Surrogate-model predictions

crystal	functional	remark	work of separation [J/m²]
hexagonal Yb<sub>3</sub>Si<sub>5</sub>(10-11)/orthorhombic ScSi(010) junction	ML-predicted r2SCAN+rVV10	-	1.63
Ti(0001)–Ta<sub>2</sub>O<sub>5</sub>(110) interface	ML-predicted r2SCAN+rVV10	this method failed a lab check: a work of adhesion's change between two substrates	3.05
rhombohedral ScAlCO(01-12)/orthorhombic SrCaSn(100) junction	ML-predicted r2SCAN+rVV10	-	0.85
hexagonal BN(0001)/hexagonal GaS(0001) junction	ML-predicted r2SCAN+rVV10	-	0.32
tetragonal TiAl(110)/cubic Fe(110) junction	ML-predicted r2SCAN+rVV10	-	4.29
antifluorite Rh<sub>2</sub>P(100)/hexagonal PbI<sub>2</sub>(0001) [4H polytype] junction	ML-predicted r2SCAN+rVV10	this method failed a lab check: work of separation	1.26
PbFCl-type BaHBr(001)/cubic NaCl(100) junction	ML-predicted r2SCAN+rVV10	-	0.17
P6/mmm ThIr5(10-10) on Cmcm Pd3Te2(110)	ML-predicted r2SCAN+rVV10	-	2.89
C15 YRh<sub>2</sub>(100)/kesterite Cu<sub>2</sub>ZnSnS<sub>4</sub>(100) junction	ML-predicted r2SCAN+rVV10	this method failed a lab check: work of separation	2.98
Ba(110)–ZrC(110) interface	ML-predicted r2SCAN+rVV10	this method has passed no lab check, and failed one on pairs that react	2.04
Im-3m Ta(110) on Fm-3m SnTe(111)	ML-predicted r2SCAN+rVV10	this method failed a lab check: work of separation	2.61
I4/mmm MoSi2(001) on P6/mmm HfB2(0001)	ML-predicted r2SCAN+rVV10	-	4.95
hexagonal CdS(0001)A/cubic GaAs(111)A junction	ML-predicted r2SCAN+rVV10	-	0.87
Fm-3m Au(110) on Pnma CoB(210)	ML-predicted r2SCAN+rVV10	-	2.67
tetragonal Ta<sub>2</sub>Si(112)/rhombohedral B(10-11) junction	ML-predicted r2SCAN+rVV10	this method failed a lab check: work of separation	4.75
tetragonal Nb<sub>5</sub>Ge<sub>3</sub>(110)/cubic AuZn(110) junction	ML-predicted r2SCAN+rVV10	-	3.18
P63/mmc Hf3Al3C5(0001) on P63/mmc Ta2GaC(0001)	ML-predicted r2SCAN+rVV10	-	3.9
CsCl-type TbZn(110)/L21 Co<sub>2</sub>FeAl(110) junction	ML-predicted r2SCAN+rVV10	-	3.18
I4/mcm Pt3Ge(112) on Cmcm Hf3AlN(010)	ML-predicted r2SCAN+rVV10	-	5.73
cubic TiRu(100)/trigonal Ta<sub>2</sub>C(0001) junction	ML-predicted r2SCAN+rVV10	-	5.48
Cmcm VB(010) on Amm2 La4O4Se3(100)	ML-predicted r2SCAN+rVV10	this method failed a lab check: work of separation	1.74
Be(0001)–CoSi(001) interface	ML-predicted r2SCAN+rVV10	this method has passed no lab check, and failed one on pairs that react	3.07
orthorhombic Ta<sub>5</sub>B<sub>6</sub>(010)/cubic NaF(100) junction	ML-predicted r2SCAN+rVV10	this method failed a lab check: work of separation	0.82
cubic MgAu(110)/monoclinic ZrSe<sub>3</sub>(001) junction	ML-predicted r2SCAN+rVV10	this method failed a lab check: work of separation	0.97